NaZnP (Pnma) | ML-r²SCAN and r²SCAN+rVV10 | static dielectric constant: 16
Sr3DyRhO6 (R-3c) | ML-DFT-r2SCAN | static dielectric constant: 14
In2AsSe (P-3m1) | ML-r²SCAN and r²SCAN+rVV10 | static dielectric constant: 11
CsAsCl2F2 (Pc) | ML-DFT-r2SCAN | static dielectric constant: 6.1